Estimates, from a fitted model

# ML-estimated heat of formation [eV per atom]; ML-estimated Debye temperature θ_D [K]; ML-estimated Young's modulus [GPa]; ML-estimated modulus of rigidity [GPa]
ScBr3 -2.0, 165, 25.9, 10
Cs0.98O1.87Tl0.02 -1.0, 135, 16.5, 6.1
GeCl2 -0.9, 184, 22.8, 9
CsV₃Cd₃O₁₁ -2.1, 334, 83, 31
YbPd₂ -0.8, 213, 109, 39
Au₂MoS₄ -0.26, 156, 31.5, 12
ZrFe₂O₅ -2.4, 551, 206, 77
AgEuF₆Yb -3.6, 276, 77, 29
V₃In₂Cu₂H₉O₁₇ -1.6, 395, 71, 27
Sr₅BF₁₃ -4.1, 358, 72, 28
MnRuO4 -1.5, 567, 231, 90
Pd₂P [#189] -0.53, 198, 63, 22
Pt₃Tl₂S₂ -0.32, 162, 65, 24
K2H6SO7 -1.5, 315, 26.0, 10
Rb₂Tl₂H₂O₅ -1.1, 192, 40.0, 15
K₄CoBr₆ -1.7, 159, 18.4, 7.2
RbTm₃S₅ -2.2, 257, 78, 31
europium triiodide -1.5, 116, 22.1, 8
TaFe₂Rh -0.27, 345, 242, 90
PrHO -2.4, 380, 129, 51
CsSi₂ -0.15, 211, 31.8, 13
Ho2SiAg8Te6S3 -0.59, 160, 39.9, 15
NaEu2NbO6 -3.2, 399, 149, 58
Na₃CO₃ -1.8, 418, 53, 21